monoclinic Ba2GaBiSb (P2_1/m)
functional: ML-r2SCAN+rVV10
second-order elastic constant C13: 18 GPa

monoclinic Zr3TcTe12P4F24 (C2/c)
functional: ML-r2SCAN+rVV10
second-order elastic constant C13: 19 GPa

orthorhombic Ca4LaPu2O8 (Imma)
functional: ML-DFT-r2SCAN
second-order elastic constant C13: 81 GPa

tetragonal BaAgIn2Ge (I4mm)
functional: ML-DFT-r2SCAN
second-order elastic constant C13: 35 GPa

triclinic C10H9CdNO8 (P-1)
functional: ML-r2SCAN+rVV10
second-order elastic constant C13: 18 GPa

monoclinic Be3ZrHf2N6 (C2/m)
functional: ML-DFT-r2SCAN
second-order elastic constant C13: 100 GPa

MnIr2Zn (P4/mmm)
functional: ML-DFT-r2SCAN
second-order elastic constant C13: 198 GPa

tetragonal Y4RhIr3 (P4/mmm)
functional: ML-DFT-r2SCAN
second-order elastic constant C13: 111 GPa

Ti3Cu2Ga (Cmmm)
functional: ML-DFT-r2SCAN
second-order elastic constant C13: 113 GPa

trigonal Ti2FeNi3 (P-31m)
functional: ML-DFT-r2SCAN
second-order elastic constant C13: 109 GPa

Y5ZrAg4 (P4/mmm)
functional: ML-DFT-r2SCAN
second-order elastic constant C13: 51 GPa

ZrGa6Ni9Sn6 (I-4m2)
functional: ML-DFT-r2SCAN
second-order elastic constant C13: 94 GPa